- BeMg$_{2}$SSe$_{2}$ in No. 15: ML-r²SCAN+rVV10 r2SCAN-BTE orientationally averaged lattice thermal conductivity at 300 K in the isotopically pure limit 6.0 W/m·K